Estimated by a model fitted to DFT

{"compound": "P4132 Nb3Al2C(100) on P63/mmc Cr2AlC(0001)", "method": "ML-estimated r²SCAN+rVV10", "work of separation per unit area [J m-2]": 4.44}
{"compound": "B2 TiRe (110)/monoclinic BaBiO₃ (10-1)", "method": "ML-estimated r²SCAN+rVV10", "remark": "this method failed a lab check: work of separation", "work of separation per unit area [J m-2]": 3.89}
{"compound": "cubic LaSn₃ (110)/cubic Ge (100)", "method": "ML-estimated r²SCAN+rVV10", "remark": "this method failed a lab check: work of separation", "work of separation per unit area [J m-2]": 1.57}
{"compound": "tetragonal NbAs (001)/tetragonal NiSi₃P₄ (100)", "method": "ML-estimated r²SCAN+rVV10", "remark": "this method failed a lab check: work of separation", "work of separation per unit area [J m-2]": 3.24}
{"compound": "hexagonal LiPd (10-10)/orthorhombic ZrTe₅ (010)", "method": "ML-estimated r²SCAN+rVV10", "work of separation per unit area [J m-2]": 1.4}
{"compound": "TiO₂ (001) (brookite structure) covered by Mo (110)", "method": "ML-estimated r²SCAN+rVV10", "remark": "this method failed a lab check: a work of adhesion's change between two substrates", "interface separation energy [J m-2]": 2.27}
{"compound": "I41md TaP(101) on P63/mcm Sc5Ge3(10-10)", "method": "ML-estimated r²SCAN+rVV10", "work of separation per unit area [J m-2]": 3.27}
{"compound": "cubic KMgF₃ (100)/cubic Si (110)", "method": "ML-estimated r²SCAN+rVV10", "work of separation per unit area [J m-2]": 0.33}
{"compound": "Ni₂B (101) (CuAl2 type) covered by CuPd (110)", "method": "ML-estimated r²SCAN+rVV10", "remark": "this method has passed no lab check, and failed one on pairs that react", "interface separation energy [J m-2]": 3.84}
{"compound": "trigonal MgAl₂C₂ (10-11)/orthorhombic Ca₂SiO₄ (100)", "method": "ML-estimated r²SCAN+rVV10", "work of separation per unit area [J m-2]": 1.53}
{"compound": "Pm-3m CoGa(110) on C2/m Ni3Sn4(20-1)", "method": "ML-estimated r²SCAN+rVV10", "work of separation per unit area [J m-2]": 2.42}
{"compound": "fluorite CaF₂ (111)/orthorhombic SrGa₂Te₄ (010)", "method": "ML-estimated r²SCAN+rVV10", "work of separation per unit area [J m-2]": 0.35}
{"compound": "P6422 TaSi2(10-10) on F-43m SiGe(110)", "method": "ML-estimated r²SCAN+rVV10", "remark": "this method failed a lab check: work of separation", "work of separation per unit area [J m-2]": 2.61}
{"compound": "hexagonal Re (0001)/hexagonal AlB₂ (0001)", "method": "ML-estimated r²SCAN+rVV10", "work of separation per unit area [J m-2]": 4.35}
{"compound": "orthorhombic ZrGe₂ (001)/rutile IrO₂ (100)", "method": "ML-estimated r²SCAN+rVV10", "work of separation per unit area [J m-2]": 3.24}
{"compound": "hcp Er (10-10)/orthorhombic Ta₃N₅ (110)", "method": "ML-estimated r²SCAN+rVV10", "remark": "this method failed a lab check: work of separation", "work of separation per unit area [J m-2]": 3.51}